# Learned estimates of DFT results for materials that may not exist

[ML-r²SCAN] Nb8Co2Si9 in P-6m2: largest atomic moment = 0.55 μB